Ti4C3 (R-3m) | ML-DFT-r2SCAN | Fermi-surface rms average of v_F: 2.97 ×10⁵ m/s
SrTa4O11 (P6322) | ML-r2SCAN shifted to the HSE06 gap | refractive index in the long-wavelength limit: 2.10